Surrogate-model predictions

formula; space group; functional; surface energy [J/m^2]
triclinic manganese dichloride(-111); P-1; ML-r²SCAN+rVV10; 0.27